# Estimates from a network trained on simulations for real and hypothetical materials

When wurtz-stannite Ag₂CdS₄Sn is calculated with ML-DFT (r2SCAN), the mean lattice thermal conductivity with one isotope of each element at 300 K by the Boltzmann equation in r2SCAN is 0.79 W/(m K). When BaGeKNbO₆ [F4̄3m, #216] is calculated with ML-DFT (r2SCAN), the mean lattice thermal conductivity with one isotope of each element at 300 K by the Boltzmann equation in r2SCAN is 9.3 W/(m K). We ran ML-r2SCAN+U on Ba₂CrF₈NaO [Pm, #6] (temperature: 300 K) and found that its isotopically pure lattice thermal conductivity is 0.82 W/(m K). We ran ML-DFT (r2SCAN) on La2O2Se [P63/mmc] (at 300 K) and found that its isotopically pure lattice thermal conductivity is 9.5 W/(m K). We ran ML-DFT (r2SCAN) on Ba₂CsS₅U [Immm, #71] (temperature: 300 K) and found that its isotopically pure lattice thermal conductivity is 1.30 W/(m K). When F₇Na₂Os [Pnma, #62] (temperature: 300 K) is calculated with ML-DFT (r2SCAN), the isotopically pure lattice thermal conductivity is 0.81 W/(m K). When Cd₂I₆Mn [P1̄, #2] (temperature: 300 K) is calculated with ML-r2SCAN+U+rVV10, the isotopically pure lattice thermal conductivity is 0.66 W/(m K). We ran ML-r2SCAN+rVV10 on Mo₂O₁₁P₂ [Pc, #7] (temperature: 300 K) and found that its isotopically pure lattice thermal conductivity is 1.98 W/(m K). When O₅Pb₂Sr [Cmcm, #63] is calculated with ML-DFT (r2SCAN), the mean lattice thermal conductivity with one isotope of each element at 300 K by the Boltzmann equation in r2SCAN is 2.49 W/(m K). We ran ML-DFT (r2SCAN) on Sc3GaN4 [Cm] (at 300 K) and found that its isotopically pure lattice thermal conductivity is 34 W/(m K). When LiZn2BS4 [I-42m] (at 300 K) is calculated with ML-DFT (r2SCAN), the isotopically pure lattice thermal conductivity is 14.8 W/(m K). We ran ML-DFT (r2SCAN) on SrMg5P4 [P-3m1] (at 300 K) and found that its isotopically pure lattice thermal conductivity is 2.51 W/(m K). When RbLaPdO3 [C2/m] (at 300 K) is calculated with ML-DFT (r2SCAN), the isotopically pure lattice thermal conductivity is 3.6 W/(m K). We ran ML-DFT (r2SCAN) on Ag₂GeMgS₄ [Pmn2₁, #31] (temperature: 300 K) and found that its isotopically pure lattice thermal conductivity is 0.96 W/(m K). We ran ML-DFT (r2SCAN) on Ag₂La₂O₂STe [P4mm, #99] (temperature: 300 K) and found that its isotopically pure lattice thermal conductivity is 1.47 W/(m K). We ran ML-r2SCAN+U on Mg₃NiO₄ [Cmmm, #65] (temperature: 300 K) and found that its isotopically pure lattice thermal conductivity is 32 W/(m K). When AlMnMoO6 [P42nm] (at 300 K) is calculated with ML-r2SCAN+U, the isotopically pure lattice thermal conductivity is 18.2 W/(m K). When NdRbTe₃Zn [Cmcm, #63] (temperature: 300) is calculated with ML-r2SCAN+rVV10, the mean lattice thermal conductivity with one isotope of each element at 300 K by the Boltzmann equation in r2SCAN is 0.86 W/(m K). When AsMgPSn [I2₁2₁2₁, #24] (temperature: 300 K) is calculated with ML-DFT (r2SCAN), the isotopically pure lattice thermal conductivity is 14.1 W/(m K). When Si₂₁HC₂₀ [Pca2₁, #29] (temperature: 300 K) is calculated with ML-DFT (r2SCAN), the isotopically pure lattice thermal conductivity is 174 W/(m K). When AsCaFZn [P4/nmm, #129] (temperature: 300 K) is calculated with ML-DFT (r2SCAN), the isotopically pure lattice thermal conductivity is 3.7 W/(m K). We ran ML-DFT (r2SCAN) on ordered MgGeAs₁.₅Sb₀.₅ [C2, #5] and found that its mean lattice thermal conductivity with one isotope of each element at 300 K by the Boltzmann equation in r2SCAN is 9.5 W/(m K). We ran ML-DFT (r2SCAN) on FTeYb [P2₁/c, #14] (temperature: 300 K) and found that its isotopically pure lattice thermal conductivity is 2.40 W/(m K). When CdS₁₃Se₃TeZn₁₆ [C2/c, #15] is calculated with ML-r2SCAN+rVV10, the mean lattice thermal conductivity with one isotope of each element at 300 K by the Boltzmann equation in r2SCAN is 9.2 W/(m K). We ran ML-DFT (r2SCAN) on GdLaO₅Sr₂ [P2₁/c, #14] (temperature: 300 K) and found that its isotopically pure lattice thermal conductivity is 1.90 W/(m K). When Mg₆S₈Zr [Fm3̄m, #225] (temperature: 300) is calculated with ML-DFT (r2SCAN), the mean lattice thermal conductivity with one isotope of each element at 300 K by the Boltzmann equation in r2SCAN is 3.6 W/(m K). When TlVCr2Mo2O12 [P2/c] (at 300 K) is calculated with ML-r2SCAN+U, the isotopically pure lattice thermal conductivity is 2.13 W/(m K). When BrFHIn [R3̄m, #166] (temperature: 300 K) is calculated with ML-r2SCAN+rVV10, the isotopically pure lattice thermal conductivity is 2.57 W/(m K). When KBWSi4N8 [Pmm2] (temperature: 300) is calculated with ML-DFT (r2SCAN), the mean lattice thermal conductivity with one isotope of each element at 300 K by the Boltzmann equation in r2SCAN is 47 W/(m K). When ordered Ca₂LaIn₂Te₄.₅Se₀.₅ [P1̄, #2] (temperature: 300 K) is calculated with ML-DFT (r2SCAN), the isotopically pure lattice thermal conductivity is 0.88 W/(m K). When Ca2ZrAl2Se3S4 [Cc] is calculated with ML-r2SCAN+rVV10, the mean lattice thermal conductivity with one isotope of each element at 300 K by the Boltzmann equation in r2SCAN is 0.94 W/(m K). When Mg3ZnO4 [P-6m2] (at 300 K) is calculated with ML-DFT (r2SCAN), the isotopically pure lattice thermal conductivity is 25.0 W/(m K).